formula & symmetry & theory & incompressibility [GPa] \\
\hline
CuNb₂O₆ & P1̄ & ML-r2SCAN+U & 103 \\
Ca₄TiO₅ & C2/m & ML-r2SCAN & 130 \\
Ti₈C & Fm3̄m & ML-r2SCAN & 124 \\
SnV16S24 & P-1 & ML-r2SCAN & 64 \\
V3Mo3Ge2 & Pmm2 & ML-r2SCAN & 232 \\
PdSnGe & Cmce & ML-r2SCAN & 99 \\
Ni₂ZnGe & Fm3̄m & ML-r2SCAN & 176 \\
NbFe₂Au₇ & P4/nmm & ML-r2SCAN & 151 \\
Mg₃Zn₆Cr₆Pd₂Ru₁₅ & I4/mmm & ML-r2SCAN & 188 \\
Li₆Pb₂O₇ & P1̄ & ML-r2SCAN & 80 \\
Ti₅Au₂ & Ibam & ML-r2SCAN & 138 \\
Cr₂In₄SiB₂ & Cmmm & ML-r2SCAN & 77 \\